Machine-learning estimates, not calculations

Calculations on a H interstitial beside Ru substituting for Si in 4H-SiC with ML-HSE06 (remark: shallow levels aren't counted) yield a +2/+1 level relative to the VBM of 0.41 eV. Calculations on a complex of N replacing an O atom and a Re atom occupying a Hf site in monoclinic HfO2 with ML-HSE06 (remark: shallow levels aren't counted) yield a transition level above valence band (+7/+6) of 0.59 eV. With ML-HSE06, we obtain for interstitial copper beside yttrium replacing a silicon atom in α-quartz SiO2 (remark: shallow levels aren't counted) a transition level above valence band (+2/+1) of 0.36 eV. Calculations on a complex of substitutional molybdenum on the gallium sublattice and interstitial fluorine in wurtzite GaN with ML-HSE06 (remark: shallow levels aren't counted) yield a thermodynamic +1/0 level above the valence band of 1.96 eV. Calculations on a complex of substitutional Li on the Si sublattice and substitutional Zr on the Si sublattice in β-Si3N4 (P63/m) with surrogate HSE06 (remark: shallow levels aren't counted) yield a thermodynamic 0/-1 level above the valence band of 0.82 eV. With estimated HSE06, we obtain for Mg on Al's site next to Se on O's site in α-Al2O3 (remark: shallow levels aren't counted) a ε(0/-1) above the valence band maximum of 2.66 eV. Calculations on a complex of a S_N substitution and Ta replacing an Al atom in wurtzite AlN with ML-predicted HSE06 (remark: shallow levels aren't counted) yield a thermodynamic +2/+1 level above the valence band of 3.41 eV.